Estimated by a model fitted to DFT

According to surrogate r2SCAN+rVV10, the I4/mcm Mo5Si3(101)/R-3c InBO3(10-11) interface (remark: this method failed a lab check: work of separation) has an ideal work of separation of 2.18 J m-2.
At the surrogate r2SCAN+rVV10 level, Ru(0001) deposited on Nb2C(01−11) (remark: this method has passed no lab check, and failed one on pairs that react) shows an ideal work of separation of 4.81 J m-2.
According to surrogate r2SCAN+rVV10, the P-3m1 AgScSe2(0001)/F-43m BAs(111)A interface has an ideal work of separation of 0.95 J m-2.
According to surrogate r2SCAN+rVV10, the P213 RhSi(100)/Cmcm HfGe2(010) interface has an ideal work of separation of 2.76 J m-2.
At the surrogate r2SCAN+rVV10 level, the P-3m1 Sc2C(01-11)/Pmn21 Te2SO7(010) interface (remark: this method failed a lab check: work of separation) shows an ideal work of separation of 1.35 J m-2.
At the surrogate r2SCAN+rVV10 level, the P63/mmc Dy(0001)/P4/mmm MnPd(110) interface shows an ideal work of separation of 3.2 J m-2.
At the surrogate r2SCAN+rVV10 level, the P6/mmm AlB2(0001)/Pm-3n Nb3Au(110) interface shows an ideal work of separation of 4.87 J m-2.
According to surrogate r2SCAN+rVV10, the Cmcm VB(010)/I4/mcm Ta2B(211) interface has an ideal work of separation of 5.59 J m-2.
At the surrogate r2SCAN+rVV10 level, the Pm-3m TbZn(100)/Pbcn Mo2C(111) interface shows an ideal work of separation of 3.92 J m-2.
According to surrogate r2SCAN+rVV10, I4/mmm Rb2HgO2(110) on I4/mmm Ba2ZnN2(001) has an ideal work of separation of 0.7 J m-2.
According to surrogate r2SCAN+rVV10, the Im-3m Ra(110)/P42/mnm CoGa3(001) interface has an ideal work of separation of 1.99 J m-2.
At the surrogate r2SCAN+rVV10 level, the Pm-3m HoMg(110)/P-3m1 HfS2(0001) interface (remark: this method failed a lab check: work of separation) shows an ideal work of separation of 1.64 J m-2.